Neural-network predictions for materials that may not exist (not first-principles results)

Calculations on BeNi2Ge2 [I4/mmm, #139] with ML-r²SCAN yield an intrinsic resistivity at 300 K of 16.8 μΩ·cm. With ML-r²SCAN, we obtain for CoCu2Ni6BRh2 [Cmcm, #63] an intrinsic resistivity at 300 K of 16.6 μΩ·cm.